Rough figures, taken from calculations and perturbed at random.

Modelling germanium substituting for zirconium neighboring strontium substituting for zirconium in monoclinic ZrO<sub>2</sub> with approximate DFT-HSE06, one finds that the pair binding energy for Fermi energy at mid-gap (positive means attraction) is about 0.52 eV.
Turning to hafnium substituting for aluminum neighboring the lanthanum vacancy in rhombohedral LaAlO<sub>3</sub> (R-3c), the approximate DFT-HSE06 pair binding energy for Fermi energy at the conduction band edge (positive means attraction) amounts to about 0.73 eV.
Using approximate DFT-HSE06, we find that the pair binding energy for Fermi energy at mid-gap (positive means attraction) for lanthanum substituting for strontium neighboring niobium substituting for titanium in antiferrodistortive SrTiO<sub>3</sub> (remark: sensitive to the host's soft mode; the perfect host can distort, which the reference lacks) is 0.1 eV.
Note on Al on Y's site next to Hf on Y's site in cubic Y2O3 (Ia-3): pair binding energy for Fermi energy at mid-gap (positive means attraction) with approximate DFT-HSE06 is 0.1 eV.
Density functional theory with approximate DFT-HSE06 puts the pair binding energy for Fermi energy at the valence band edge (positive means attraction) for sodium substituting for tin neighboring the oxygen vacancy in alpha-SnO at about 0.73 eV.
For fluorine substituting for oxygen neighboring fluorine substituting for oxygen in ZrSiO<sub>4</sub> (I4<sub>1</sub>/amd) (remark: F_O–F_O(0) has rearranged away from the named sites; the host may rearrange around F_O–F_O(0); the host may rearrange around F_O(-1)), the pair binding energy for (F<sub>O</sub>–F<sub>O</sub>)<sup>×</sup> formed from F<sub>O</sub>′ + F<sub>O</sub><sup>•</sup> (positive means attraction) expected from approximate PBE0 is 1.18 eV.
As for tantalum substituting for hafnium neighboring the zirconium vacancy in ordered Hf<sub>0.5</sub>Zr<sub>0.5</sub>O<sub>2</sub> (Pc, an ordered alloy) (remark: Ta_Hf–v_Zr can rearrange into a lower defect; v_Zr can rearrange into a lower defect), the pair binding energy for Fermi energy at mid-gap (positive means attraction) with approximate DFT-HSE06 comes out at about 0.82 eV.
The approximate PBE0 result for the pair binding energy for (V<sub>O</sub>–V<sub>Zr</sub>)<sup>•</sup> formed from V<sub>O</sub><sup>••</sup> + V<sub>Zr</sub>′ (positive means attraction) of the oxygen vacancy neighboring the zirconium vacancy in baddeleyite (ZrO<sub>2</sub>) (remark: the host may rearrange around v_O–v_Zr(+1); the host may rearrange around v_Zr(-1); v_Zr can rearrange into a lower defect) is about 2.05 eV.
For nitrogen substituting for oxygen neighboring silicon substituting for hafnium in HfO<sub>2</sub> (Pca2<sub>1</sub>) (remark: some electrons of N_O–Si_Hf(-3) may be the host's own), we find the approximate DFT-HSE06 pair binding energy for (N<sub>O</sub>–Si<sub>Hf</sub>)′′′ formed from N<sub>O</sub>′ + Si<sub>Hf</sub>′′ (positive means attraction) to be -0.8 eV.
Q: What is the approximate DFT-HSE06 pair binding energy for Fermi energy at mid-gap (positive means attraction) for fluorine substituting for carbon neighboring magnesium substituting for silicon in 4H-SiC (P6<sub>3</sub>mc)? A: 3.4 eV.
In the approximate DFT-HSE06 description of sulfur substituting for oxygen neighboring titanium substituting for gallium in β-Ga<sub>2</sub>O<sub>3</sub>, the pair binding energy for Fermi energy at the conduction band edge (positive means attraction) is -0.37 eV.
System: fluorine substituting for oxygen neighboring the yttrium vacancy in bixbyite Y<sub>2</sub>O<sub>3</sub> (remark: the host may rearrange around F_O–v_Y(+1)); functional: approximate DFT-r2SCAN; pair binding energy for (F<sub>O</sub>–V<sub>Y</sub>)<sup>•</sup> formed from F<sub>O</sub><sup>•</sup> + V<sub>Y</sub><sup>×</sup> (positive means attraction): 0.80 eV.
Approximate PBE0 pair binding energy for (Hf<sub>Si</sub>–Hf<sub>Si</sub>)′ formed from Hf<sub>Si</sub>′ + Hf<sub>Si</sub><sup>×</sup> (positive means attraction) for hafnium substituting for silicon neighboring hafnium substituting for silicon in β-Si<sub>3</sub>N<sub>4</sub>: 0.78 eV.
The approximate DFT-HSE06 functional places the pair binding energy for Fermi energy at mid-gap (positive means attraction) for Sr on Hf's site next to Y on Zr's site in HfZrO4 (Pc, an ordered alloy) at -0.02 eV.
